compound & space group & system & method & defect formation enthalpy ΔHf [eV] \\
\hline
Fe1 Ga2 In1 O6 & P21/c & neutral vacant oxygen site (Va_O), oxygen chemical potential at its upper limit & ML-r2SCAN meta-GGA & 4.2 \\
B2 Ba1 Se4 & Cccm & neutral vacant barium site (Va_Ba), barium chemical potential at its upper limit & ML-r2SCAN+rVV10 & 7.1 \\
Cu3 Lu5 & P63/mcm & neutral vacant lutetium site (Va_Lu), lutetium chemical potential at its upper limit & ML-r2SCAN meta-GGA & 1.8 \\
Al2 Ca3 O6 & C2/m & neutral vacant oxygen site (Va_O), oxygen chemical potential at its upper limit & ML-r2SCAN meta-GGA & 6.5 \\